Formula & Space group & Functional & Remark & Result \\
\hline
Si0.7Hf0.3O1.22N0.52 in contact with GaN & - & ML-r2SCAN with hybrid band edges & a learned potential made the glass; this method failed a lab check & conduction-band offset ΔEc (Si0.7Hf0.3O1.22N0.52 relative to GaN) 2.65 eV \\
Cr2TaCS2(0001) & R3m & ML-r2SCAN & - & electron work function 5.40 eV \\
amorphous barium tantalum oxide (Ba0.75Ta0.25O1.375) & - & ML-r2SCAN+rVV10 & a learned potential made the glass & formation energy -3.14 eV per atom \\
AlGa2TaTe4 & P42/n & ML-r2SCAN & - & enthalpy of formation -0.30 eV per atom \\
IrO2 on top of 6H-SiC(0001) & - & ML-r2SCAN & - & interfacial energy γ -3.88 J/m² \\
Y3Mn2ZnP2O13 & C2 & ML-r2SCAN+U and HSE06 & - & static εr 12.9 \\
Fm-3m KI(100) on P63mc AlN(11-20) & - & ML-r2SCAN+rVV10 & this method failed a lab check & interfacial work of separation 0.41 J/m² \\
Cd2AlAsS2(110) & Imm2 & ML-r2SCAN+rVV10 & - & surface energy γ 0.66 J/m² \\